Estimates, from a fitted model

Columns: ML-estimated band gap [electronvolts]; ML-estimated atomic volume [Å³ per atom]
Cs₂RbEuCl₆ 3.1, 36.7
Cu1.39Ag0.61ZnSnSe4 1.0, 23.8
P-1 Ca2S7V2 1.2, 21.0
Bi₀.₄La₁.₆O₃ 3.3, 17.15
cubic Li₅I₂N (Fm-3m) 2.8, 19.73
Mn₀.₆₃Zn₀.₃₇SiN₂ 3.7, 10.78
SrGeH₂O₄ 5.4, 11.62
CsHfLiTe3 1.1, 33.7
MgCr₃CdBiF₁₆ 3.5, 13.04
Fe₃Hg₂Te₅ 0.36, 26.6
orthorhombic Mg₀.₅₇Mn₀.₄₃SiN₂ (Pna2₁) 3.9, 10.90
Ti0.965P0.0272Sb0.0408Se1.967 0.14, 21.9
triclinic BaP₂H₄O₈ (P-1) 7.5, 11.41
Ba2ScGa0.6In0.4Te5 1.1, 34.0
monoclinic Pb₅Bi₅.₇₅Ga₀.₂₅Se₁₄ (P2₁/m) 0.49, 28.4
La₂.₄Gd₀.₆InGe₀.₅S₇ 2.4, 23.4
R-3m Fe0.94AgSn0.06O2 1.9, 12.49
SmB2O4F 6.7, 10.48
Ba₀.₆Hf₀.₄TiTeO₆ 3.2, 13.85
EuHgSnSe₄ 1.8, 28.7
Dy₂CSO₇ 6.2, 12.27
TbCo₀.₉₉Zn₀.₀₁O₃ 1.3, 10.37
Cu₁.₅₃Ag₀.₂₇Se 1.1, 17.48
MgN1.6O0.4Sn 2.4, 12.61